Neural-network predictions for possibly hypothetical materials.

| Crystal | Functional | Remark | Result |
|---|---|---|---|
| interface of Mg₀.₄₃₇₅Hg₀.₅₆₂₅S with In₀.₃₇₅Ga₀.₆₂₅As₀.₀₆₂₅Sb₀.₉₃₇₅ on a (001) InAs substrate | ML-HSE06 with spin–orbit coupling | this method failed a lab check | valence band step from In₀.₃₇₅Ga₀.₆₂₅As₀.₀₆₂₅Sb₀.₉₃₇₅ to Hg₀.₅₆₂₅Mg₀.₄₃₇₅S -1.62 eV |
| Al0.4375Ga0.5625As/In0.0625Ga0.9375As0.4375P0.5625 on GaAs(110) | ML-HSE06 with spin–orbit coupling | this method failed a lab check | valence band step from In₀.₀₆₂₅Ga₀.₉₃₇₅As₀.₄₃₇₅P₀.₅₆₂₅ to Al₀.₄₃₇₅Ga₀.₅₆₂₅As -0.06 eV |
| interface of GaP₀.₅As₀.₅ with GaSb₀.₈₇₅As₀.₁₂₅ on a (001) GaAs substrate | ML-HSE06 with spin–orbit coupling | this method failed a lab check | valence band step from GaAs₀.₁₂₅Sb₀.₈₇₅ to GaAs₀.₅P₀.₅ -1.15 eV |
| interface of Ga₀.₉₃₇₅Al₀.₀₆₂₅As with Hg₀.₃₁₂₅Zn₀.₆₈₇₅S₀.₃₇₅Se₀.₆₂₅ on a (001) Si₀.₅Ge₀.₅ substrate | ML-HSE06 with spin–orbit coupling | this method failed a lab check | valence band step from Hg₀.₃₁₂₅Zn₀.₆₈₇₅S₀.₃₇₅Se₀.₆₂₅ to Al₀.₀₆₂₅Ga₀.₉₃₇₅As 0.68 eV |
| interface of InP₀.₄₃₇₅As₀.₅₆₂₅ with Cd₀.₇₅Hg₀.₂₅S on a (110) InAs substrate | ML-HSE06 with spin–orbit coupling | this method failed a lab check | valence band step from Hg₀.₂₅Cd₀.₇₅S to InAs₀.₅₆₂₅P₀.₄₃₇₅ 0.82 eV |
| interface of Ga₀.₆₈₇₅In₀.₃₁₂₅N with Mg₀.₂₅Cd₀.₁₂₅Zn₀.₆₂₅O on a (101̄0) Al₀.₅₆₂₅Ga₀.₄₃₇₅N substrate | ML-HSE06 with spin–orbit coupling | this method failed a lab check | valence band step from Mg₀.₂₅Cd₀.₁₂₅Zn₀.₆₂₅O to In₀.₃₁₂₅Ga₀.₆₈₇₅N 0.45 eV |
| interface of Ga₀.₈₁₂₅In₀.₁₈₇₅As with AlSb on a (001) InP substrate | ML-HSE06 with spin–orbit coupling | this method failed a lab check | valence band step from AlSb to In₀.₁₈₇₅Ga₀.₈₁₂₅As -0.31 eV |
| interface of InAs₀.₁₈₇₅P₀.₃₇₅Sb₀.₄₃₇₅ with ZnTe on a (001) InP substrate | ML-HSE06 with spin–orbit coupling | this method failed a lab check | valence band step from ZnTe to InAs₀.₁₈₇₅P₀.₃₇₅Sb₀.₄₃₇₅ 0.45 eV |
| interface of In₀.₃₇₅Ga₀.₆₂₅As₀.₉₃₇₅Sb₀.₀₆₂₅ with ZnTe on a (001) CdSe substrate | ML-HSE06 with spin–orbit coupling | this method failed a lab check | valence band step from ZnTe to In₀.₃₇₅Ga₀.₆₂₅As₀.₉₃₇₅Sb₀.₀₆₂₅ 0.33 eV |
| interface of Hg₀.₆₂₅Cd₀.₃₇₅Se₀.₁₂₅Te₀.₈₇₅ with Mg₀.₄₃₇₅Cd₀.₅₆₂₅Te on a (001) CdTe substrate | ML-HSE06 with spin–orbit coupling | this method failed a lab check | valence band step from Cd₀.₅₆₂₅Mg₀.₄₃₇₅Te to Hg₀.₆₂₅Cd₀.₃₇₅Se₀.₁₂₅Te₀.₈₇₅ 0.55 eV |
| In0.1875Ga0.8125As0.6875Sb0.3125/AlP on GaAs(001) | ML-HSE06 with spin–orbit coupling | this method failed a lab check | valence band step from AlP to In₀.₁₈₇₅Ga₀.₈₁₂₅As₀.₆₈₇₅Sb₀.₃₁₂₅ 1.48 eV |
| interface of Al₀.₈₇₅In₀.₁₂₅P with Ge₀.₂₁₈₇₅Si₀.₇₈₁₂₅ on a (001) In₀.₁₂₅Ga₀.₈₇₅As substrate | ML-HSE06 with spin–orbit coupling | this method failed a lab check | valence band step from Si₀.₇₈₁₂₅Ge₀.₂₁₈₇₅ to In₀.₁₂₅Al₀.₈₇₅P -0.83 eV |
| interface of Cd₀.₃₁₂₅Zn₀.₆₈₇₅Se with Al₀.₃₁₂₅In₀.₆₈₇₅As on a (001) Zn₀.₇₅Cd₀.₂₅Se substrate | ML-HSE06 with spin–orbit coupling | this method failed a lab check | valence band step from In₀.₆₈₇₅Al₀.₃₁₂₅As to Zn₀.₆₈₇₅Cd₀.₃₁₂₅Se -0.84 eV |
| In0.1875Al0.8125As/AlAs0.375Sb0.625 on InP(001) | ML-HSE06 with spin–orbit coupling | this method failed a lab check | valence band step from AlAs₀.₃₇₅Sb₀.₆₂₅ to In₀.₁₈₇₅Al₀.₈₁₂₅As -0.49 eV |
| interface of Ge₀.₃₁₂₅Si₀.₆₈₇₅ with Ge₀.₅Si₀.₅ on a (110) Si₀.₉₃Ge₀.₀₇ substrate | ML-HSE06 with spin–orbit coupling | this method failed a lab check | valence band step from Si₀.₅Ge₀.₅ to Si₀.₆₈₇₅Ge₀.₃₁₂₅ -0.19 eV |
| interface of In₀.₆₂₅Al₀.₂₅Ga₀.₁₂₅As with In₀.₇₅Al₀.₂₅As₀.₇₅P₀.₂₅ on a (001) InP substrate | ML-HSE06 with spin–orbit coupling | this method failed a lab check | valence band step from In₀.₇₅Al₀.₂₅As₀.₇₅P₀.₂₅ to In₀.₆₂₅Al₀.₂₅Ga₀.₁₂₅As 0.09 eV |
| interface of GaAs₀.₄₃₇₅P₀.₀₆₂₅Sb₀.₅ with AlSb₀.₅As₀.₅ on a (110) InP substrate | ML-HSE06 with spin–orbit coupling | this method failed a lab check | valence band step from AlAs₀.₅Sb₀.₅ to GaAs₀.₄₃₇₅P₀.₀₆₂₅Sb₀.₅ 0.44 eV |
| interface of Cd₀.₃₁₂₅Hg₀.₆₈₇₅Te with Mg₀.₈₇₅Hg₀.₁₂₅Te on a (001) CdTe substrate | ML-HSE06 with spin–orbit coupling | this method failed a lab check | valence band step from Hg₀.₁₂₅Mg₀.₈₇₅Te to Hg₀.₆₈₇₅Cd₀.₃₁₂₅Te 0.80 eV |
| interface of Mg₀.₀₆₂₅Zn₀.₉₃₇₅Se with GaSb₀.₄₃₇₅As₀.₅₆₂₅ on a (001) GaAs substrate | ML-HSE06 with spin–orbit coupling | this method failed a lab check | valence band step from GaAs₀.₅₆₂₅Sb₀.₄₃₇₅ to Zn₀.₉₃₇₅Mg₀.₀₆₂₅Se -1.56 eV |
| GaAs0.25P0.75/InP on GaAs0.34P0.66(110) | ML-HSE06 with spin–orbit coupling | this method failed a lab check | valence band step from InP to GaAs₀.₂₅P₀.₇₅ -0.30 eV |
| interface of AlN with In₀.₀₆₂₅Al₀.₈₁₂₅Ga₀.₁₂₅N on a (0001) In₀.₀₈Ga₀.₉₂N substrate | ML-HSE06 with spin–orbit coupling | this method failed a lab check | valence band step from In₀.₀₆₂₅Al₀.₈₁₂₅Ga₀.₁₂₅N to AlN -0.02 eV |
| interface of InAs with Mg₀.₃₇₅Cd₀.₆₂₅S on a (110) GaAs substrate | ML-HSE06 with spin–orbit coupling | this method failed a lab check | valence band step from Cd₀.₆₂₅Mg₀.₃₇₅S to InAs 2.04 eV |
| interface of In₀.₄₃₇₅Al₀.₃₁₂₅Ga₀.₂₅P with In₀.₀₆₂₅Al₀.₈₇₅Ga₀.₀₆₂₅As₀.₈₁₂₅Sb₀.₁₈₇₅ on a (001) GaAs substrate | ML-HSE06 with spin–orbit coupling | this method failed a lab check | valence band step from In₀.₀₆₂₅Al₀.₈₇₅Ga₀.₀₆₂₅As₀.₈₁₂₅Sb₀.₁₈₇₅ to In₀.₄₃₇₅Al₀.₃₁₂₅Ga₀.₂₅P -0.58 eV |
| interface of Ga₀.₃₁₂₅Al₀.₆₈₇₅As with Al₀.₅Ga₀.₅As₀.₆₂₅Sb₀.₃₇₅ on a (110) GaAs substrate | ML-HSE06 with spin–orbit coupling | this method failed a lab check | valence band step from Al₀.₅Ga₀.₅As₀.₆₂₅Sb₀.₃₇₅ to Al₀.₆₈₇₅Ga₀.₃₁₂₅As -0.75 eV |
| interface of Ga₀.₈₇₅In₀.₁₂₅As with AlSb on a (110) In₀.₀₆₂₅Ga₀.₉₃₇₅As substrate | ML-HSE06 with spin–orbit coupling | this method failed a lab check | valence band step from AlSb to In₀.₁₂₅Ga₀.₈₇₅As -0.70 eV |
| interface of In₀.₁₈₇₅Al₀.₈₁₂₅As₀.₄₃₇₅Sb₀.₅₆₂₅ with AlSb on a (001) In₀.₀₆₂₅Ga₀.₉₃₇₅As substrate | ML-HSE06 with spin–orbit coupling | this method failed a lab check | valence band step from AlSb to In₀.₁₈₇₅Al₀.₈₁₂₅As₀.₄₃₇₅Sb₀.₅₆₂₅ -0.28 eV |
| interface of In₀.₆₂₅Al₀.₂₅Ga₀.₁₂₅P with Al₀.₇₅Ga₀.₂₅As₀.₈₇₅P₀.₁₂₅ on a (001) GaAs substrate | ML-HSE06 with spin–orbit coupling | this method failed a lab check | valence band step from Al₀.₇₅Ga₀.₂₅As₀.₈₇₅P₀.₁₂₅ to In₀.₆₂₅Al₀.₂₅Ga₀.₁₂₅P -0.11 eV |
| interface of Ga₀.₆₈₇₅In₀.₃₁₂₅As with Cd₀.₃₇₅Hg₀.₆₂₅Se on a (110) GaAs₀.₅P₀.₅ substrate | ML-HSE06 with spin–orbit coupling | this method failed a lab check | valence band step from Hg₀.₆₂₅Cd₀.₃₇₅Se to In₀.₃₁₂₅Ga₀.₆₈₇₅As 0.12 eV |
| interface of Ga₀.₁₈₇₅In₀.₈₁₂₅As with Ga₀.₆₂₅In₀.₃₇₅As on a (110) InP substrate | ML-HSE06 with spin–orbit coupling | this method failed a lab check | valence band step from In₀.₃₇₅Ga₀.₆₂₅As to In₀.₈₁₂₅Ga₀.₁₈₇₅As 0.08 eV |
| InSb/In0.375Ga0.625As0.3125Sb0.6875 on InAs(110) | ML-HSE06 with spin–orbit coupling | this method failed a lab check | valence band step from In₀.₃₇₅Ga₀.₆₂₅As₀.₃₁₂₅Sb₀.₆₈₇₅ to InSb 0.47 eV |
| interface of Ga₀.₃₇₅In₀.₆₂₅As with In₀.₅₆₂₅Ga₀.₄₃₇₅As₀.₈₁₂₅P₀.₁₈₇₅ on a (001) GaAs substrate | ML-HSE06 with spin–orbit coupling | this method failed a lab check | valence band step from In₀.₅₆₂₅Ga₀.₄₃₇₅As₀.₈₁₂₅P₀.₁₈₇₅ to In₀.₆₂₅Ga₀.₃₇₅As 0.13 eV |
| interface of Ga₀.₅In₀.₅P with Ga₀.₆₂₅In₀.₃₇₅P on a (110) GaAs substrate | ML-HSE06 with spin–orbit coupling | this method failed a lab check | valence band step from In₀.₃₇₅Ga₀.₆₂₅P to In₀.₅Ga₀.₅P -0.02 eV |